Predictions of a model fitted to DFT

RaSr2TiB4O11 in Cm, #8, for T = 300 K by ML-r²SCAN → 50% thermal conductivity accumulation frequency 48 cm-1
SrPtH4 in Immm, #71, for T = 300 K by ML-r²SCAN → 50% thermal conductivity accumulation frequency 54 cm-1
PtSnS3 in C2/m, #12, for T = 300 K by ML-r²SCAN+rVV10 → 50% thermal conductivity accumulation frequency 60 cm-1
ordered Ba0.75Ca0.25Te in Cm, #8, for T = 300 K by ML-r²SCAN+rVV10 → 50% thermal conductivity accumulation frequency 36 cm-1
MgZn3P3S7 in P-1, #2, for T = 300 K by ML-r²SCAN+rVV10 → 50% thermal conductivity accumulation frequency 39 cm-1
CoIO4 in P-6m2, #187, for T = 300 K by ML-r²SCAN+U → 50% thermal conductivity accumulation frequency 66 cm-1
Cs16La12NdY3Se8S24 in R-3m, at 300 K by ML-r²SCAN+rVV10 → 50% thermal conductivity accumulation frequency 33 cm-1
Zn3Te2Se in Cc, #9, for T = 300 K by ML-r²SCAN+rVV10 → 50% thermal conductivity accumulation frequency 34 cm-1
ZnBe2P2 in P-3m1, #164, for T = 300 K by ML-r²SCAN → 50% thermal conductivity accumulation frequency 99 cm-1
Co2MnO4 in Fd-3m, #227, for T = 300 K by ML-r²SCAN → 50% thermal conductivity accumulation frequency 94 cm-1
Sr2BeZrS5 in Cmc21, at 300 K by ML-r²SCAN → 50% thermal conductivity accumulation frequency 49 cm-1
HfBr2 in R3m, #160, for T = 300 K by ML-r²SCAN+rVV10 → 50% thermal conductivity accumulation frequency 62 cm-1
Cs2AgNbS4 in P-1, #2, for T = 300 K by ML-r²SCAN+rVV10 → 50% thermal conductivity accumulation frequency 21 cm-1
Ti3Si2S4O6 in P21/c, #14, for T = 300 K by ML-r²SCAN → 50% thermal conductivity accumulation frequency 54 cm-1
NaCu7Hg16B8Te32 in P21/c, #14, for T = 300 K by ML-r²SCAN+rVV10 → 50% thermal conductivity accumulation frequency 17 cm-1
Ag2Tl2Te3S in C2, at 300 K by ML-r²SCAN+rVV10 → 50% thermal conductivity accumulation frequency 17 cm-1
SiSe in P21/c, #14, for T = 300 K by ML-r²SCAN+rVV10 → 50% thermal conductivity accumulation frequency 70 cm-1
PbBiO(AsO4) in P-1, #2, for T = 300 K by ML-r²SCAN → 50% thermal conductivity accumulation frequency 32 cm-1
K2AgF4 in P21/c, #14, for T = 300 K by ML-r²SCAN → 50% thermal conductivity accumulation frequency 42 cm-1
Ca6Al3Fe3Cu2O17 in P21/m, #11, for T = 300 K by ML-r²SCAN+U → 50% thermal conductivity accumulation frequency 68 cm-1
Na2Zr(IO3)6 in R-3, #148, for T = 300 K by ML-r²SCAN → 50% thermal conductivity accumulation frequency 36 cm-1
Mg5SiSe3O4 in I4/mmm, #139, for T = 300 K by ML-r²SCAN → 50% thermal conductivity accumulation frequency 72 cm-1
Tl3BiTe in P21/m, #11, for T = 300 K by ML-r²SCAN+rVV10 → 50% thermal conductivity accumulation frequency 17 cm-1
scheelite-type CaSeO4, for T = 300 K by ML-r²SCAN → 50% thermal conductivity accumulation frequency 81 cm-1